{"compound": "monolayer MoS2 on NbSe2", "method": "ML-r2SCAN+rVV10", "unrelaxed work of separation W_sep [J m-2]": 0.3}
{"compound": "1L-MoTe2 on an IrO2 (110) electrode", "method": "ML-r2SCAN+rVV10", "unrelaxed work of separation W_sep [J m-2]": 0.6}
{"compound": "1L-SnSe2 on a Td-WTe2 electrode", "method": "ML-r2SCAN+rVV10", "unrelaxed work of separation W_sep [J m-2]": 0.3}
{"compound": "1L-InSe on a Rh (110) electrode", "method": "ML-r2SCAN+rVV10", "unrelaxed work of separation W_sep [J m-2]": 2.0}
{"compound": "1L-PtTe2 on a NiTe2 electrode", "method": "ML-r2SCAN+rVV10", "unrelaxed work of separation W_sep [J m-2]": 0.4}
{"compound": "1L-SnS on an Ir (111) electrode", "method": "ML-r2SCAN+rVV10", "unrelaxed work of separation W_sep [J m-2]": 1.9}
{"compound": "1L-HfS2 on a Ni (100) electrode", "method": "ML-r2SCAN+rVV10", "unrelaxed work of separation W_sep [J m-2]": 1.8}
{"compound": "1L-ZrS2 on a CoSi2 (111) electrode", "method": "ML-r2SCAN+rVV10", "unrelaxed work of separation W_sep [J m-2]": 0.6}
{"compound": "monolayer PbI2 on Ti2CCl2", "method": "ML-r2SCAN+rVV10", "unrelaxed work of separation W_sep [J m-2]": 0.2}
{"compound": "1L-PtTe2 on a TaSe2 electrode", "method": "ML-r2SCAN+rVV10", "unrelaxed work of separation W_sep [J m-2]": 0.3}
{"compound": "1L-GaTe on a Ni (110) electrode", "method": "ML-r2SCAN+rVV10", "unrelaxed work of separation W_sep [J m-2]": 1.4}
{"compound": "monolayer SnSe2 on AuAl2(111)", "method": "ML-r2SCAN+rVV10", "unrelaxed work of separation W_sep [J m-2]": 2.4}
{"compound": "monolayer HfSe2 on Ni(100)", "method": "ML-r2SCAN+rVV10", "unrelaxed work of separation W_sep [J m-2]": 1.3}
{"compound": "monolayer α-In2Se3 (octahedral In down) on 1T-TaSe2", "method": "ML-r2SCAN+rVV10", "unrelaxed work of separation W_sep [J m-2]": 0.3}
{"compound": "1L-PtS2 on a Rh (111) electrode", "method": "ML-r2SCAN+rVV10", "unrelaxed work of separation W_sep [J m-2]": 2.0}
{"compound": "1L-InSe on a Ru (11-20) electrode", "method": "ML-r2SCAN+rVV10", "unrelaxed work of separation W_sep [J m-2]": 4.3}
{"compound": "monolayer SnS2 on Ag(110)", "method": "ML-r2SCAN+rVV10", "unrelaxed work of separation W_sep [J m-2]": 0.9}
{"compound": "1L-HfSe2 on a TiSe2 electrode", "method": "ML-r2SCAN+rVV10", "unrelaxed work of separation W_sep [J m-2]": 0.3}
{"compound": "1L-SnSe on a NbSe2 electrode", "method": "ML-r2SCAN+rVV10", "unrelaxed work of separation W_sep [J m-2]": 0.4}
{"compound": "monolayer GaTe on Zn(10-10)", "method": "ML-r2SCAN+rVV10", "unrelaxed work of separation W_sep [J m-2]": 0.3}
{"compound": "1L-ZrNCl on an In (001) electrode", "method": "ML-r2SCAN+rVV10", "unrelaxed work of separation W_sep [J m-2]": 0.3}
{"compound": "monolayer TiS3 on Zr(0001)", "method": "ML-r2SCAN+rVV10", "unrelaxed work of separation W_sep [J m-2]": 6.7}
{"compound": "1L-SnS2 on a Sb (01-12) electrode", "method": "ML-r2SCAN+rVV10", "unrelaxed work of separation W_sep [J m-2]": 0.3}
{"compound": "1L-GaS on a TiN (110) electrode", "method": "ML-r2SCAN+rVV10", "unrelaxed work of separation W_sep [J m-2]": 1.9}
{"compound": "1L-GeSe on a Cu (100) electrode", "method": "ML-r2SCAN+rVV10", "unrelaxed work of separation W_sep [J m-2]": 1.3}
{"compound": "1L-α-In2Se3 (tetrahedral In down) on a TiN (100) electrode", "method": "ML-r2SCAN+rVV10", "unrelaxed work of separation W_sep [J m-2]": 0.6}
{"compound": "1L-SnS on a Pb (100) electrode", "method": "ML-r2SCAN+rVV10", "unrelaxed work of separation W_sep [J m-2]": 0.4}
{"compound": "1L-BiOBr on a TiC (100) electrode", "method": "ML-r2SCAN+rVV10", "unrelaxed work of separation W_sep [J m-2]": 0.3}
{"compound": "1L-PtTe2 on a Pt3Sn (111) electrode", "method": "ML-r2SCAN+rVV10", "unrelaxed work of separation W_sep [J m-2]": 1.4}
{"compound": "1L-phosphorene on a Cr (110) electrode", "method": "ML-r2SCAN+rVV10", "unrelaxed work of separation W_sep [J m-2]": 5.0}
{"compound": "monolayer α-In2Se3 (tetrahedral In down) on Ag(100)", "method": "ML-r2SCAN+rVV10", "unrelaxed work of separation W_sep [J m-2]": 0.6}
{"compound": "1L-GaTe on an As (0001) electrode", "method": "ML-r2SCAN+rVV10", "unrelaxed work of separation W_sep [J m-2]": 0.2}